Surrogate-model predictions for real and hypothetical materials (not simulated directly):

tetragonal Os10Ta3Hf2Mg5(103) (space group I4/mmm) by ML-DFT-PBEsol => workfunction 4.21 eV